Surrogate-model predictions

estimated HSE06 predicts that the sulfur-silicon pair (S_O–Si_Al) in sapphire (aluminum(III) oxide) has a complex binding energy (energy cost of separating the pair) for (S_O–Si_Al)^+5 from S_O^+4 + Si_Al^+1 of -1.25 eV.
estimated HSE06 predicts that the boron-carbon pair (B_Y–C_O) in cubic yttrium sesquioxide (Ia-3, No. 206) has a complex binding energy (energy cost of separating the pair) for Fermi level at the conduction band minimum of 0.52 eV.
surrogate HSE06 gives the lutetium-nitrogen pair (Lu_Hf–N_O) in hafnium(IV) oxide (Pca2_1, No. 29) a complex binding energy (energy cost of separating the pair) for neutral defects of 1.47 eV.
ML-predicted HSE06 predicts that the indium-vacancy pair (In_La–V_O) in hexagonal lanthanum sesquioxide (P-3m1, No. 164) has a complex binding energy (energy cost of separating the pair) for (In_La–V_O)^-2 from In_La^-2 + V_O^0 of 0.69 eV.